La3CuAu (Cmcm, orthorhombic), V_Cu⁰, Cu-rich by ML-r2SCAN → formation energy 0.6 eV
Rb9Li6NpTa15O48 (C2, monoclinic), V_Rb⁰, Rb-rich by ML-r2SCAN → formation energy 4.0 eV
Ca2Cu2HfS5 (C2/m, monoclinic), V_S⁰, S-rich by ML-r2SCAN → formation energy 3.1 eV
Ta3Nb2Pd4O18 (C2/m), neutral O vacancy, O-rich by ML-r2SCAN → formation energy 1.8 eV
CaAg2Si2 (I4/mmm), neutral Si vacancy, Si-rich by ML-r2SCAN → formation energy 1.6 eV
FeSc2TaS6 (C2/m, monoclinic), V_Sc⁰, Sc-rich by ML-r2SCAN → formation energy 5.2 eV
NbAlAs2 (Pnma, orthorhombic), V_Nb⁰, Nb-rich by ML-r2SCAN → formation energy 2.7 eV
CdSe (F-43m, cubic), V_Se⁰, Se-rich by ML-r²SCAN+rVV10 → formation energy 3.0 eV
Ca2PbHfO6 (R-3), neutral O vacancy, O-rich by ML-r2SCAN → formation energy 2.9 eV
HoP (Fm-3m), neutral Ho vacancy, Ho-rich by ML-r2SCAN → formation energy 7.6 eV
LiHf3Te6 (P-3m1, trigonal), V_Hf⁰, Hf-rich by ML-r2SCAN → formation energy 2.0 eV
ZnTl4Sb4S (R3m), neutral S vacancy, S-rich by ML-r²SCAN+rVV10 → formation energy 2.3 eV
Y3ZrP4 (R-3m, rhombohedral), V_Zr⁰, Zr-rich by ML-r²SCAN+rVV10 → formation energy 5.2 eV
LiSiSe2 (P2/m, monoclinic), V_Se⁰, Se-rich by ML-r²SCAN+rVV10 → formation energy 2.0 eV
Mg3NiSi3 (C2/m, monoclinic), V_Ni⁰, Ni-rich by ML-r2SCAN → formation energy 1.8 eV
H11C6BrN2O4 (Cm, monoclinic), V_Br⁰, Br-rich by ML-r²SCAN+rVV10 → formation energy 3.0 eV
Ca4Bi2O9 (P63/m), neutral O vacancy, O-rich by ML-r²SCAN+U → formation energy 1.8 eV
Rb2NaCaBr5 (Cmc21, orthorhombic), V_Rb⁰, Rb-rich by ML-r²SCAN+rVV10 → formation energy 5.3 eV
Na2FeSiSe4 (I-42m), neutral Se vacancy, Se-rich by ML-r2SCAN → formation energy 2.7 eV
Li3MnNb4O12 (P1, triclinic), V_O⁰, O-rich by ML-r2SCAN → formation energy 5.6 eV
PaVO5 (C2/c, monoclinic), v_O⁰, O-rich by ML-r2SCAN → formation energy 4.7 eV
NbMnGe (Pnma, orthorhombic), V_Nb⁰, Nb-rich by ML-PBEsol → formation energy 2.5 eV
CaTiPd2 (P4/mmm, tetragonal), V_Pd⁰, Pd-rich by ML-r2SCAN → formation energy 1.9 eV
Ca2LaNbO6 (P1, triclinic), V_O⁰, O-rich by ML-HSE06 → formation energy 6.4 eV